Estimated by a model fitted to DFT

1. cubic TbHg(100)/cementite-type Cr3C(011): surrogate r2SCAN+rVV10 work of separation W_sep 3.83 J/m²
2. cubic LaMg(110)/tetragonal PbTiO3(100): surrogate r2SCAN+rVV10 (remark: this method failed a lab check: work of separation) work of separation W_sep 2.36 J/m²
3. bcc Cs(110)/hexagonal MgB2(10-10): surrogate r2SCAN+rVV10 work of separation W_sep 0.86 J/m²
4. tetragonal Pb2ZrTiO6(110) [perovskite (100)]/tetragonal Cu2ZnSiTe4(001): surrogate r2SCAN+rVV10 work of separation W_sep 0.92 J/m²
5. orthorhombic Cu3Ge(100)/B2 PrHg(110): surrogate r2SCAN+rVV10 work of separation W_sep 2.21 J/m²
6. Mg(0001) on top of HfC(001) (rock salt type): surrogate r2SCAN+rVV10 (remark: this method has passed no lab check, and failed one on pairs that react) work of separation W_sep 1.53 J/m²
7. hexagonal Hf(0001)/tetragonal Sr2TiO4(001): surrogate r2SCAN+rVV10 (remark: this method failed a lab check: work of separation) work of separation W_sep 1.58 J/m²
8. orthorhombic Ni3B(010)/SiO2(101) [I-42d]: surrogate r2SCAN+rVV10 (remark: this method failed a lab check: work of separation) work of separation W_sep 2.28 J/m²
9. trigonal PtSe2(0001)/rhombohedral BaTiF6(01-12): surrogate r2SCAN+rVV10 (remark: this method failed a lab check: work of separation) work of separation W_sep 0.19 J/m²
10. hexagonal Cr2AlC(0001)/rhombohedral SbI3(0001): surrogate r2SCAN+rVV10 (remark: this method failed a lab check: work of separation) work of separation W_sep 1.51 J/m²
11. orthorhombic NiGe(101)/cubic MgAu(111): surrogate r2SCAN+rVV10 work of separation W_sep 2.09 J/m²
12. Cr(110) on top of SiO2(001) (α-cristobalite structure): surrogate r2SCAN+rVV10 (remark: this method failed a lab check: a work of adhesion's change between two substrates) work of separation W_sep 2.47 J/m²